Calculated results with some random noise added

zincblende InP, V$_{\mathrm{In}}$–Se$_{\mathrm{P}}$ center; approximate HSE06 (remark: Se_P–v_In can rearrange into a lower defect; v_In can rearrange into a lower defect); pair binding energy (energy released on pairing) for (Se$_{\mathrm{P}}$-V$_{\mathrm{In}}$)′ formed from Se$_{\mathrm{P}}^{•}$ + V$_{\mathrm{In}}$′′ 1.29 eV
hexagonal La$_2$O$_3$ (No. 164), P$_{\mathrm{i}}$ diffusion, 5+ charge state; approximate r2SCAN (remark: The lowest form's or the saddle's largest moves, in the smaller cell and then in HSE06, add up to over 0.8 Å, so HSE06's value is less sure); migration barrier within the (0 0 1) plane 2.38 eV
cubic AlAs, V$_{\mathrm{As}}$–O$_{\mathrm{As}}$ center; approximate HSE06 (remark: the host may rearrange around O_As–v_As(+2); the host may rearrange around O_As–v_As(+1); O_As–v_As can rearrange into a lower defect); double donor level (+2/+1) above E$_v$ 0.79 eV
SnO2 (P42/mnm), Fe migration by the interstitial mechanism, rutile, charge +2, unpaired electrons: 4; approximate r2SCAN (remark: In r2SCAN, at the highest saddle, a mostly filled level lies 0.29 eV above the host's conduction edge, so with that method's gap the defect may not hold this charge there); ΔE$_m$ ([0 0 1] direction) 1.14 eV